Surrogate-model predictions

Al2O3, As atom at an interstitial site [+1], corundum by estimated r2SCAN => long-range migration barrier 2.15 eV
InP (F-43m), Pd(i), q = +1, zinc-blende by estimated r2SCAN => migration barrier 0.47 eV